Surrogate-model predictions

Compound & Theory & Remark & Result \\
\hline
orthorhombic BaAg$_2$ (011) on top of tetragonal tungsten monoboride (001) & ML-predicted r2SCAN+rVV10 & - & separation work 1.84 J m⁻² \\
Cr(110) on YB-ended YB2(11−21) (aluminium diboride structure) & ML-predicted r2SCAN+rVV10 & this method has passed no lab check, and failed one on pairs that react & ideal work of separation (W$_{sep}$) 4.05 J m⁻² \\
face-centered cubic thorium (111) on top of hexagonal carbon (0001) & ML-predicted r2SCAN+rVV10 & - & separation work 1.08 J m⁻² \\
cubic yttrium dihydride (111) on top of hexagonal close-packed lutetium (0001) & ML-predicted r2SCAN+rVV10 & - & separation work 2.19 J m⁻² \\
face-centered cubic platinum (110) on top of hexagonal tungsten mononitride (10$\bar{1}$0) & ML-predicted r2SCAN+rVV10 & - & separation work 2.51 J m⁻² \\
cubic ruthenium aluminide (100) on top of D03 LaMg$_3$ (110) & ML-predicted r2SCAN+rVV10 & - & separation work 4.13 J m⁻² \\
tetragonal diiron boride (001) on top of chalcopyrite CuBS$_2$ (101) & ML-predicted r2SCAN+rVV10 & this method failed a lab check: work of separation & separation work 2.26 J m⁻² \\
hexagonal SrAg$_5$ (10$\bar{1}$0) on top of α-Ga (001) & ML-predicted r2SCAN+rVV10 & - & separation work 1.64 J m⁻² \\